{"compound": "RbGe4BSe10", "space_group": "I-4, No. 82", "method": "ML-DFT-HSE06", "estimated band gap [eV]": 2.72}
{"compound": "NiCu6Zn12(0001) surface", "space_group": "R-3, No. 148", "method": "ML-r²SCAN+rVV10", "work function [eV]": 4.71}